Surrogate-model predictions (not first-principles results).

ML-r2SCAN+rVV10 run on P–S glass (39 at.% P and 61 at.% S) (remark: a learned potential made the glass) finished: density = 2.34 g/cm³
ML-r2SCAN+rVV10 run on LaMgSiTaOx glass (La:Mg:Si:Ta = 37:29:20:14) (remark: a learned potential made the glass) finished: density = 5.36 g/cm³
ML-r2SCAN+rVV10 run on amorphous La50Al34Ti8Hf8 oxide (remark: a learned potential made the glass) finished: density = 5.51 g/cm³
ML-r2SCAN+rVV10 run on amorphous Ge22Te53Se25 (remark: a learned potential made the glass) finished: density = 5.05 g/cm³
ML-r2SCAN run on W–Nb–B glass (45 at.% W, 15 at.% Nb and 40 at.% B) (remark: a learned potential made the glass) finished: density = 13.56 g/cm³
ML-r2SCAN+rVV10 run on tin gallium barium oxide glass (Ga/(Sn+Ga+Ba) = 0.15, Ba/(Sn+Ga+Ba) = 0.04) (remark: a learned potential made the glass) finished: density = 6.37 g/cm³
ML-r2SCAN run on Mo–B glass (59 at.% Mo and 41 at.% B) (remark: a learned potential made the glass) finished: density = 8.58 g/cm³
ML-r2SCAN+rVV10 run on amorphous Ga76Al19In5 oxynitride with 44% N (remark: a learned potential made the glass) finished: density = 5.00 g/cm³
ML-r2SCAN+rVV10 run on amorphous In67Ge24Zn9 oxide (remark: a learned potential made the glass) finished: density = 6.23 g/cm³
ML-r2SCAN run on non-crystalline Co–Hf–B (72 at.% Co, 15 at.% Hf and 13 at.% B) (remark: a learned potential made the glass) finished: density = 10.14 g/cm³
ML-r2SCAN run on non-crystalline Fe–W–Cr–P (57 at.% Fe, 13 at.% W, 7 at.% Cr and 23 at.% P) (remark: a learned potential made the glass) finished: density = 8.91 g/cm³
ML-r2SCAN+rVV10 run on Ti-Si-O-N glass (cation ratio Ti:Si = 82:18, N/(N+O) = 0.34) (remark: a learned potential made the glass) finished: density = 3.84 g/cm³
ML-r2SCAN+rVV10 run on Al-La-Hf-O-N glass (cation ratio Al:La:Hf = 49:26:25, N/(N+O) = 0.47) (remark: a learned potential made the glass) finished: density = 5.96 g/cm³
ML-r2SCAN+rVV10 run on amorphous Cu69Al31 oxide (remark: a learned potential made the glass) finished: density = 4.70 g/cm³
ML-r2SCAN+rVV10 run on Hf–Sb–Se glass (23 at.% Hf, 27 at.% Sb and 50 at.% Se) (remark: a learned potential made the glass) finished: density = 7.09 g/cm³
ML-r2SCAN+rVV10 run on amorphous Ga95In5 oxide (remark: a learned potential made the glass) finished: density = 5.35 g/cm³
ML-r2SCAN+rVV10 run on hafnium titanium strontium oxide glass (Ti/(Hf+Ti+Sr) = 0.15, Sr/(Hf+Ti+Sr) = 0.08) (remark: a learned potential made the glass) finished: density = 8.29 g/cm³
ML-r2SCAN+rVV10 run on Ge–Sb–Te glass (33 at.% Ge, 18 at.% Sb and 49 at.% Te) (remark: a learned potential made the glass) finished: density = 5.67 g/cm³
ML-r2SCAN+rVV10 run on Al-Sc-Hf-O-N glass (cation ratio Al:Sc:Hf = 65:22:13, N/(N+O) = 0.14) (remark: a learned potential made the glass) finished: density = 4.35 g/cm³
ML-r2SCAN+rVV10 run on ZrTiYOx glass (Zr:Ti:Y = 57:30:13) (remark: a learned potential made the glass) finished: density = 5.06 g/cm³
ML-r2SCAN+rVV10 run on Al-Si-O-N glass (cation ratio Al:Si = 59:41, N/(N+O) = 0.5) (remark: a learned potential made the glass) finished: density = 3.01 g/cm³
ML-r2SCAN+rVV10 run on Hf-B-Y-O-N glass (cation ratio Hf:B:Y = 63:19:18, N/(N+O) = 0.3) (remark: a learned potential made the glass) finished: density = 7.90 g/cm³
ML-r2SCAN+rVV10 run on amorphous Co51Ta49 oxide (remark: a learned potential made the glass) finished: density = 7.01 g/cm³
ML-r2SCAN+rVV10 run on non-crystalline Ti–Ag (51 at.% Ti and 49 at.% Ag) (remark: a learned potential made the glass) finished: density = 7.29 g/cm³